Machine-learning estimates, not calculations

silicon, Cl_i defect immediately neighbouring Zn at a site normally held by Si by estimated HSE06 -> binding energy for Zn_Si(-1) + Cl_i(+1) → Zn_Si–Cl_i(0) 1.36 eV